MoZrCu [P4mm] was studied in ML-r²SCAN, where its ε″ (interband, 1.5 eV) equals 28.3. amorphous silicon aluminum strontium oxide (Si0.78Al0.12Sr0.1O1.84) was studied in ML-r²SCAN with HSE06's shift (remark: a learned potential made the glass; this method failed a lab check), where its RI at 633 nm equals 1.510. NpSCl3 [C2/m] was studied in ML-r²SCAN+rVV10 shifted to the HSE06 gap, where its photon energy at which the direct absorption coefficient reaches 10 μm⁻¹ equals 2.98 eV. Within ML-r²SCAN+rVV10, amorphous tantalum tellurium oxide (Ta0.81Te0.19O2.405) (remark: a learned potential made the glass) is found to have a mean cation coordination number of 5.35. HfSi2O6 [C2/c] was studied in ML-r²SCAN, where its estimated hydrostatic deformation potential of the lowest direct gap (dE/d ln V) equals -3.15 eV. ScCuGe2 [P-4m2] was studied in ML-r²SCAN, where its max. atomic-sphere spin moment ms equals 0.26 μB. Within ML-r²SCAN, Y3Ni2Si7 [Cmmm] is found to have a spectral width of the hyperbolic regime of 0.000 eV. Within ML-r²SCAN, Nb6VAl [Cmmm] is found to have a CIE L* of 82.1. Within ML-r²SCAN, Co3IrSi2 [Pmc21] is found to have a real permittivity ε′ at 633 nm of 1.6. FeGa6CrO12 [P2] was studied in ML-r²SCAN+U, where its cv at 298 K equals 0.515 J/g·K. Within ML-r²SCAN, V6FeNi2AgSn2W12 [Cmmm] is found to have a MFA critical temperature Tc of 297 K. Within ML-r²SCAN+U, Sr2CrF8 [P-1] is found to have an inverse volume compressibility of 55 GPa. Ba3Zn4In5Sn16 [Im-3] was studied in ML-r²SCAN, where its ε″ (interband, 1.5 eV) equals 41.9. Within ML-r²SCAN, SiW5Ga2 [P-4m2] is found to have a reflectance at 650 nm of 54.7 %. the SiC(100) (F-43m)/cubic ZnSe(110) heterojunction was studied in ML-r²SCAN+rVV10 with HSE06 band edges, where its electron barrier from ZnSe into SiC equals -0.28 eV. Sc2BeBSe [P-6m2] was studied in ML-r²SCAN, where its ε″ (interband, 1 eV) equals 6.0. Within ML-r²SCAN, Sc3Pd4B [R-3m] is found to have a density ρ of 7.35 g/cm3. Within ML-r²SCAN+rVV10, P6/mmm TiB2(10-11) on P2/c YTaO4(001) is found to have an interfacial dipole of 0.17 eV. RbHoZnTe3 [Cmcm] was studied in ML-r²SCAN+rVV10 and r²SCAN, where its hole polaron binding energy equals 26.4 meV. Within ML-r²SCAN + SOC, Cs2ReI3Br3 [Fm-3m] is found to have a coefficient α of the SOC-induced valence-band spin splitting of 0.0000 eV Å. ScCo4GaN6 [Pmc21] was studied in ML-r²SCAN, where its cell volume per atom equals 10.4 Å^3/atom. Within ML-r²SCAN, CrIrAuMg [P4mm] is found to have a real permittivity ε′ at 633 nm of -5.4. a fcc Th(100)/cubic CoSi2(110) junction was studied in ML-r²SCAN+rVV10, where its contact potential difference Φ(Th) − Φ(CoSi2) equals -1.47 eV. Within ML-r²SCAN with HSE06's shift, amorphous hafnium lutetium oxide (Hf0.74Lu0.26O1.87) (remark: a learned potential made the glass; this method failed a lab check) is found to have a RI at 633 nm of 2.057.